Machine-learning estimates, not calculations

surrogate r2SCAN+rVV10 run on P63/mmc Ru(10-11) on R-3 Mo3Te4(10-11) finished: interfacial work of separation = 2.2 J/m²
surrogate r2SCAN+rVV10 run on face-centered cubic Au(110)/tetragonal WB(112) finished: interfacial work of separation = 2.68 J/m²
surrogate r2SCAN+rVV10 run on Fm-3m Ag(111) on C2/c BiVO4(11-1) (remark: this method failed a lab check: work of separation) finished: interfacial work of separation = 0.7 J/m²
surrogate r2SCAN+rVV10 run on P63/mmc Pt2Si3(0001) on P6/mmm SrPd5(11-21) finished: interfacial work of separation = 3.4 J/m²
surrogate r2SCAN+rVV10 run on hexagonal Zr(10-11)/orthorhombic BaPd(010) finished: interfacial work of separation = 1.82 J/m²
surrogate r2SCAN+rVV10 run on tetragonal Hf3Si2(100)/B35 CoSn(20-21) finished: interfacial work of separation = 3.24 J/m²
surrogate r2SCAN+rVV10 run on tetragonal NiSi3P4(100)/B2 TlCl(100) finished: interfacial work of separation = 0.27 J/m²
surrogate r2SCAN+rVV10 run on hexagonal NiAs(10-11)/cubic GeTe(100) (remark: this method failed a lab check: work of separation) finished: interfacial work of separation = 1.35 J/m²
surrogate r2SCAN+rVV10 run on orthorhombic Zr2Se(010)/cubic Sc3InN(110) finished: interfacial work of separation = 1.93 J/m²
surrogate r2SCAN+rVV10 run on tetragonal Mo5Si3(100)/monoclinic Sc2Si2O7(010) (remark: this method failed a lab check: work of separation) finished: interfacial work of separation = 1.87 J/m²
surrogate r2SCAN+rVV10 run on Pmmn CuTe(001) on P4/nmm NaMgAs(001) (remark: this method failed a lab check: work of separation) finished: interfacial work of separation = 0.35 J/m²
surrogate r2SCAN+rVV10 run on cubic MgPd(100)/chalcopyrite AgAlTe2(110) (remark: this method failed a lab check: work of separation) finished: interfacial work of separation = 1.74 J/m²
surrogate r2SCAN+rVV10 run on R-3m B6P(10-11) on P42/mmc PtS(101) finished: interfacial work of separation = 2.05 J/m²
surrogate r2SCAN+rVV10 run on P63/mmc Cd(0001) on P6/mmm LaZn5(10-10) finished: interfacial work of separation = 1.81 J/m²
surrogate r2SCAN+rVV10 run on monoclinic CoGe(001)/rhombohedral CuInO2(11-20) (remark: this method failed a lab check: work of separation) finished: interfacial work of separation = 1.85 J/m²
surrogate r2SCAN+rVV10 run on tetragonal CoPt(001)/rhombohedral RbSmO2(10-11) (remark: this method failed a lab check: work of separation) finished: interfacial work of separation = 0.89 J/m²
surrogate r2SCAN+rVV10 run on hexagonal TiSe(10-10)/orthorhombic ZrGe2(010) finished: interfacial work of separation = 1.53 J/m²
surrogate r2SCAN+rVV10 run on Ru(0001) on WO2(100) (tugarinovite structure) (remark: this method has passed no lab check, and failed one on pairs that react) finished: interfacial work of separation = 2.36 J/m²
surrogate r2SCAN+rVV10 run on orthorhombic WTe2(001)/hexagonal Ru(10-10) finished: interfacial work of separation = 1.66 J/m²
surrogate r2SCAN+rVV10 run on tetragonal Zr3Te(100)/cubic LaS(100) finished: interfacial work of separation = 1.76 J/m²
surrogate r2SCAN+rVV10 run on hexagonal MgB2(10-11)/rhombohedral B(10-11) (remark: this method failed a lab check: work of separation) finished: interfacial work of separation = 3.13 J/m²
surrogate r2SCAN+rVV10 run on rock-salt NbN(100)/pyrochlore Bi2Ru2O7(100) finished: interfacial work of separation = 2.62 J/m²
surrogate r2SCAN+rVV10 run on Im-3m Fe(110) on Fm-3m TiN(100) finished: interfacial work of separation = 2.9 J/m²
surrogate r2SCAN+rVV10 run on Pm-3n V3Ge(100) on Pm-3m RuAl(100) finished: interfacial work of separation = 5.85 J/m²